These calculated values have been blurred a little, so none is exact

1. monoclinic HfO2 (P21/c), C on O's site next to W on Hf's site: approximate HSE06 hybrid DFT (remark: C_O–W_Hf(+5) has rearranged away from the named sites; C_O–W_Hf can rearrange into a lower defect) pair binding energy (energy released on pairing) for C_O⁺³ + W_Hf⁺² -> (C_O–W_Hf)⁺⁵ -0.56 eV
2. diamond cubic Si, B_Si-Ge_Si complex: approximate HSE06 hybrid DFT pair binding energy (energy released on pairing) for neutral pair from neutral constituents 0.13 eV